* cubic Au3 Ge1 Ni2 (Fd-3m): ML-r²SCAN orientation-averaged linear expansion coefficient α(300 K) 16.6 10⁻⁶/K
* BaCaPdO3 (Cm), interstitial Ca: ML-DD-RSH-CAM (remark: further charges may be stable) (+1/0) thermodynamic transition level above the valence band edge 2.62 eV
* trigonal Al2 Li6 Si1 (P-3m1): ML-r²SCAN predicted electronic band gap 0.00 eV
* Ge/Ga0.6875Al0.3125As, pseudomorphic on Ge(001): ML-HSE06 + SOC (remark: this method failed a lab check) band offset VBM(Ge) − VBM(Al0.3125Ga0.6875As) 0.74 eV
* ML PbI2/Tl (0001): ML-r2SCAN+rVV10 with HSE06 band edges (remark: this method failed a lab check) φBn -0.43 eV
* monoclinic silver diphosphide (AgP2) (P2_1/c): ML-HSE06 predicted electronic band gap 1.24 eV
* rhombohedral Cd1 F6 Sn1 (R-3), antimony substitutional on tin: ML-r2SCAN with HSE06 band edges (remark: further charges may be stable) (+1/0) thermodynamic transition level above the valence band edge 5.28 eV
* Ca2CdTe3 (P-3m1), at 300 K: ML-r²SCAN isotopically pure lattice thermal conductivity 1.44 W/(m·K)
* triclinic ordered Sr0.5Ca0.5CuHg2Se4 (P-1), strontium on the copper site, in the growth that favours it most: ML-r2SCAN with HSE06 band edges (remark: further charges may be stable) formation energy (EF = Eg/2) 1.20 eV
* amorphous Co84Si16 oxide: ML-r2SCAN+rVV10 (remark: a learned potential made the glass) density (d) 4.88 g/cm³
* tetragonal As1 P1 Se2 Y4 (P4mm): ML-r²SCAN predicted electronic band gap 0.00 eV
* orthorhombic As1 S1 Ti1 (Immm): ML-r²SCAN ΔEf -1.15 eV/atom
* hexagonal Mn1 Ni1 Se2 (P6_3/m): ML-HSE06 predicted electronic band gap 0.24 eV
* Ge/ZnTe0.0625Se0.9375, pseudomorphic on In0.8125Ga0.1875As(001): ML-HSE06 + SOC (remark: this method failed a lab check) band offset CBM(ZnSe0.9375Te0.0625) − CBM(Ge) 0.48 eV
* Eu14GeTe7S16 (P21): ML-r2SCAN+rVV10 K0 48.4 GPa
* La4SnSb6Au4Se7 (I4): ML-r2SCAN+rVV10 K0 64 GPa